At the ML-r²SCAN+rVV10 with HSE06 band edges level, orthorhombic InGaN2(010) [wurtzite (10-10)] contacted by orthorhombic Y3Ge5(001) (remark: this method failed a lab check) shows an electron barrier of -0.05 eV.

At the ML-r²SCAN+rVV10 with HSE06 band edges level, rhombohedral copper aluminum oxide (01-12) contacted by cubic YIr2(110) (remark: this method failed a lab check) shows an electron barrier of 1.52 eV.

According to ML-r²SCAN+rVV10 with HSE06 band edges, Fm-3m Ir(110) on R-3c Ba3W2O9(11-23) (remark: this method failed a lab check) has an electron barrier of 1.49 eV.

At the ML-r²SCAN+rVV10 with HSE06 band edges level, tetragonal AlGaAs2(100) [zincblende (110)] contacted by hexagonal nickel antimonide (10-11) (remark: this method failed a lab check) shows an electron barrier of 1.07 eV.

According to ML-r²SCAN+rVV10 with HSE06 band edges, Fm-3m Co2MnSi(111) on P42/nmc HgI2(001) (remark: this method failed a lab check) has an electron barrier of 0.11 eV.

At the ML-r²SCAN+rVV10 with HSE06 band edges level, rhombohedral chromium(III) chloride (0001) contacted by face-centered cubic silver(100) (remark: this method failed a lab check) shows an electron barrier of 0.86 eV.

According to ML-r²SCAN+rVV10 with HSE06 band edges, P63/mmc CuS(0001) on P-31m Li2ZrF6(10-10) (remark: this method failed a lab check) has an electron barrier of 2.26 eV.

At the ML-r²SCAN+rVV10 with HSE06 band edges level, trigonal zirconium disulfide (0001) contacted by hexagonal Pm(0001) (remark: this method failed a lab check; 4f levels left out) shows an electron barrier of 0.21 eV.